Estimates for ideal, clean interfaces

We ran ML-predicted r2SCAN+rVV10 on a Fm-3m YP (100)/C2/m TaAs2 (10-1) junction and found that its work per unit area to separate the interface into two free surfaces is 0.83 J/m^2.

We ran ML-predicted r2SCAN+rVV10 on a R-3m SrSn2As2 (0001)/Fm-3m Th (111) junction and found that its work per unit area to separate the interface into two free surfaces is 1.29 J/m^2.

We ran ML-predicted r2SCAN+rVV10 on I4/mmm WSi2(101) on P-3m1 TiS2(0001) (remark: this method failed a lab check: work of separation) and found that its work per unit area to separate the interface into two free surfaces is 1.05 J/m^2.

When a Pm-3m CsCl (110)/Pnma GdScO3 (001) junction is calculated with ML-predicted r2SCAN+rVV10, the work per unit area to separate the interface into two free surfaces is 0.72 J/m^2.

We ran ML-predicted r2SCAN+rVV10 on the Ta2O5 (111)/Nb (110) interface (remark: this method failed a lab check: a work of adhesion's change between two substrates) and found that its reversible work per unit area to separate the interface into two free surfaces is 2.14 J/m^2.

When the SrMoO4 (112)/Nb (110) interface is calculated with ML-predicted r2SCAN+rVV10 (remark: this method failed a lab check: a work of adhesion's change between two substrates), the reversible work per unit area to separate the interface into two free surfaces is 1.7 J/m^2.

When Pm-3m Ni3Ge(111) on P-3m1 PtSe2(0001) is calculated with ML-predicted r2SCAN+rVV10, the work per unit area to separate the interface into two free surfaces is 1.31 J/m^2.

When an I41md NbP (001)/Fm-3m Pd (111) junction is calculated with ML-predicted r2SCAN+rVV10, the work per unit area to separate the interface into two free surfaces is 5.08 J/m^2.

We ran ML-predicted r2SCAN+rVV10 on a Cmcm Pd3Te2 (110)/Fm-3m Au (111) junction and found that its work per unit area to separate the interface into two free surfaces is 1.77 J/m^2.

We ran ML-predicted r2SCAN+rVV10 on a Pm-3m FeCo (110)/P-3m1 La2O2Se (01-11) junction (remark: this method failed a lab check: work of separation) and found that its work per unit area to separate the interface into two free surfaces is 1.44 J/m^2.

We ran ML-predicted r2SCAN+rVV10 on P-3m1 MgI2(0001) on R-3m Ca2Pt3O8(0001) and found that its work per unit area to separate the interface into two free surfaces is 0.32 J/m^2.

We ran ML-predicted r2SCAN+rVV10 on a Cmcm ZrSi2 (001)/Pm-3m Cu3Au (100) junction and found that its work per unit area to separate the interface into two free surfaces is 3.14 J/m^2.

When the LaOCl (001)/CuZn (110) interface is calculated with ML-predicted r2SCAN+rVV10 (remark: this method failed a lab check: a work of adhesion's change between two substrates), the reversible work per unit area to separate the interface into two free surfaces is 0.4 J/m^2.

We ran ML-predicted r2SCAN+rVV10 on a Pnma PtSi (011)/Pm-3m NiAl (111) junction and found that its work per unit area to separate the interface into two free surfaces is 3.19 J/m^2.

We ran ML-predicted r2SCAN+rVV10 on an I4/m Nb4N5 (100)/Pm-3m HoHg (100) junction and found that its work per unit area to separate the interface into two free surfaces is 3.52 J/m^2.

When a P-6m2 NbN (10-11)/R-3m BaTiF6 (01-12) junction is calculated with ML-predicted r2SCAN+rVV10 (remark: this method failed a lab check: work of separation), the work per unit area to separate the interface into two free surfaces is 1.57 J/m^2.